monoclinic K₃ScP₂O₈ (P2₁)
functional: ML-DFT (r2SCAN)
rate of change of the band gap with pressure: 56 meV/GPa

amorphous Zn49In43Ga8 oxide
functional: ML-r2SCAN with HSE06's shift
remark: a learned potential made the glass; this method failed a lab check
RI at 633 nm: 2.12

tetragonal La₂IrNiAu (P4/nmm)
functional: ML-DFT (r2SCAN)
width of the hyperbolic region: 0.00 eV

monoclinic Mo₂AsS₂ (P2₁/m)
functional: ML-DFT (r2SCAN)
Pugh's ratio B/G: 1.5

rhombohedral Lu₄Cu₆S₃O₂₁ (R-3)
functional: ML-r2SCAN+U shifted to the HSE06 gap
E_onset (direct absorption, α = 1/μm): 3.8 eV

monoclinic La₆Mg₃Cr₂O₁₇ (C2/c)
functional: ML-r2SCAN and PBEsol+U
total IR intensity: 32254 km/mol

tetragonal BaSnS (P4/nmm)
functional: ML-r2SCAN+rVV10
density: 5.1 g/cm^3

TbRuGe5 (P4/mmm)
functional: ML-DFT (r2SCAN)
remark: probably metallic, and in good metals electrons carry most of the heat
minimum lattice thermal conductivity: 0.74 W/m·K

monoclinic Co₃ZnAs₂ (Pc)
functional: ML-DFT (r2SCAN)
minimum plasma frequency: 1.3 eV

tetragonal Mn₄Pt₁₅Ga (P4/mmm)
functional: ML-DFT (r2SCAN)
predicted band gap with SOC: 0.0 eV

monoclinic Rb₁₄Li₂Si₁₉Ge (C2/m)
functional: ML-DFT (r2SCAN)
θ_Debye: 210 K

tetragonal Na₃Br₂F (P-4)
functional: ML-DFT (r2SCAN)
volume: 24 Å³ per atom

orthorhombic Co₃Pd₂Rh₃ (Pmmm)
functional: ML-DFT (r2SCAN)
largest local spin moment inside an integration sphere: 2.3 Bohr magnetons

hexagonal Pr₂Au₁₂P₇ (P-6)
functional: ML-DFT (r2SCAN)
volume: 19 Å³ per atom

Rb3SF (P21/c)
functional: ML-hybrid DFT (HSE06)
predicted direct band gap: 3.1 eV

Ag2Sn9Pd (P-1)
functional: ML-DFT (r2SCAN)
dielectric loss factor ε″ at 633 nm wavelength: 25